- Cl2 Cu3 O6 Te2 (space group C2/m, #12): ML-r2SCAN+rVV10 and HSE06 optical dielectric constant 4.10
- C8H14N4S (space group P-1, #2): ML-r²SCAN ε∞ (r2SCAN) 2.90
- scandium disilicate (space group P41212, #92): ML-HSE06, on the structure from r2SCAN HSE06 electronic dielectric constant 3.35
- Be1 C2 N4 Zn1 (space group I212121, #24): ML-HSE optical dielectric constant 3.35
- O6 Si1 Sr1 W1 (space group P312, #149): ML-r²SCAN ε∞ (r2SCAN) 3.76
- Cd1 Ga3 N1 O5 Sr1 (space group Pca21, #29): ML-HSE optical dielectric constant 3.62
- As3 Cs1 Rb2 S12 Sr3 (space group P312, #149): ML-r²SCAN ε∞ (r2SCAN) 3.82
- Hf1 O4 Sn1 (space group Pc, #7): ML-r²SCAN ε∞ (r2SCAN) 4.32
- Li1 O2 Sb1 (space group C2/c, #15): ML-HSE optical dielectric constant 4.12
- melanothallite (Cu2OCl2): ML-r2SCAN and HSE06 optical dielectric constant 3.85
- Be1 Te2 Zn1 (space group Pna21, #33): ML-r²SCAN ε∞ (r2SCAN) 7.31
- PbMnTiO6 (space group C2/c): ML-r2SCAN+U and HSE06 optical dielectric constant 6.35
- HZO (space group P21212, #18): ML-r²SCAN optical dielectric constant 4.73
- Ag1 F6 Mn1 Tl1 (space group C2/c, #15): ML-HSE optical dielectric constant 2.89
- As1 Ba1 O3 (space group P21/c, #14): ML-HSE optical dielectric constant 2.99
- Tl2PoI4 (space group I4/mmm): ML-HSE06, on the structure from HSEsol HSE06 electronic dielectric constant 5.88
- Hf3 Rb4 Te8 (space group R-3m, #166): ML-r2SCAN and r2SCAN+rVV10 optical dielectric constant 8.2
- LaAlO3 (space group Pbcm): ML-r²SCAN optical dielectric constant 3.78
- Ag3 Cs2 Ga1 Te4 (space group Ibam, #72): ML-HSE optical dielectric constant 6.24
- Ca2 F2 Na1 O10 Si4 Tl1 (space group C2/m, #12): ML-HSE optical dielectric constant 2.64
- C19H20INO3 (space group P1, #1): ML-HSE optical dielectric constant 2.81
- FeMoO3 (space group R-3): ML-HSE optical dielectric constant 7.32
- Mg2MoWO6 (space group P1): ML-r2SCAN+U and HSE06 optical dielectric constant 5.16
- Cu1 F1 Li1 O4 Se1 (space group P-1, #2): ML-HSE optical dielectric constant 2.82